formula	symmetry	case	theory	remark	result
(001) Hf4ZnGa10Al surface	P4mm	-	ML-RPBE	-	RPBE-calculated hydrogen adsorption energy ΔE_H* 0.0 eV
Ti3Se2Te4	P3m1	-	ML-r2SCAN+rVV10	-	E_form -1.0 eV per atom
Ca2MgFe(CO3)4	P-1	neutral O vacancy, O-rich	ML-r2SCAN+U	-	formation energy E_f 4.9 eV
silicon-selenium glass (40 at.% Si and 60 at.% Se)	-	-	ML-HSE06	a learned potential made the glass	estimated band gap E_g excluding band-tail states 2.8 eV
Co2Ni6Cu2C5	P-3m1	-	ML-PBEsol	-	bulk modulus 241 GPa
(010) K4In2Te3 surface	Pmm2	-	ML-r2SCAN+rVV10	-	valence band maximum below the vacuum level 3.0 eV
SbAsO4	P-1	-	ML-r2SCAN+rVV10	without LO-TO splitting	ω_max(Γ) 903 cm^-1
TiHf4In5	P4/mmm	-	ML-r²SCAN	-	E_form -0.3 eV per atom
Mg4Sb2O9	P-3c1	-	ML-r²SCAN	-	bulk modulus 157 GPa
6H-SiC (000-1) contacted by Sc2Sb	-	-	ML-r2SCAN with HSE06 band edges	this method failed a lab check	n-type Schottky barrier 0.9 eV
C12H22N4	P-1	-	ML-r2SCAN+rVV10	without LO-TO splitting	ω_max(Γ) 3246 cm^-1
Gd12Ta3AsO28	C2/m	-	ML-r²SCAN	-	estimated band-gap energy 3.5 eV
crystalline Mo3ZrN4 on amorphous Al2O3 with 2 O/nm² between them	-	-	ML-r²SCAN	a learned potential made the glass	unrelaxed work of separation 3.0 J/m^2
MgSnSbP	Cc	at a temperature of 300 K	ML-r2SCAN+rVV10	-	k_L (no isotope scattering) 9 W m-1 K-1
Rb2CeNi3S6	Fmmm	temperature: 300	ML-r²SCAN	-	κ_L (avg., isotopically pure, 300 K, r2SCAN-BTE) 1.8 W m-1 K-1
Te0.75As0.14Sb0.11 glass	-	-	ML-HSE06	a learned potential made the glass	estimated band gap E_g excluding band-tail states 1.1 eV
Ti2NiSb	P2_1/m	-	ML-r2SCAN+rVV10	-	G-modulus 59 GPa
Ba2PaP3	C2/m	-	ML-r²SCAN	-	ε_s 35
YTa2AlN	Imma	-	ML-r²SCAN	-	Drude plasma energy ħΩ_p 3.6 eV
Cd (0001) on top of NaTaO3 (010)	-	-	ML-r2SCAN+rVV10 with HSE06 band edges	-	n-type Schottky barrier 0.5 eV
(010) Sr11Bi2H6Se3O14 surface	P-1	from the bulk band edges	ML-HSE06	-	valence band maximum below the vacuum level 4.1 eV
amorphous Ca85Sn15 oxide	-	-	ML-r²SCAN	a learned potential made the glass	zero-frequency dielectric constant 14
Hf3Fe2Ir	P4/mmm	-	ML-r²SCAN	-	resistivity ρ at 300 K 15 micro-ohm cm
Al2MoO6	P4_2/mnm	-	ML-r²SCAN	-	electron band mass 1.1 m0
InxGa1−xN (x = 0.1875)/In0.375Al0.5625Ga0.0625N heterojunction on GaN(0001)	-	-	ML-HSE06 + spin-orbit coupling	this method failed a lab check	valence band lineup (first layer measured from the second layer) 0.1 eV
Ag7VS6	Pc	-	ML-r²SCAN	-	hole effective mass m_p* 1.7 m0
LiCoBr2F	Ibam	-	ML-HSE06	-	estimated band-gap energy 3.9 eV
calcium silicon strontium magnesium oxynitride glass (Ca0.34Si0.33Sr0.29Mg0.04O0.597N0.489)	-	-	ML-r²SCAN	a learned potential made the glass	zero-frequency dielectric constant 13
FrLiSe	P4/nmm	-	ML-r2SCAN+rVV10	-	hole effective mass m_p* 1.3 m0
TbY7O12	I2_12_12_1	interchange of one Tb atom and one Y atom, charge: 0	ML-r²SCAN	-	formation energy of a pair of neighbouring anti-site defects -0.1 eV
MgRhPdGa	F-43m	-	ML-r²SCAN	-	G-modulus 48 GPa
Bi3TiNbO9	I-42m	-	ML-r²SCAN	-	electron band mass 0.9 m0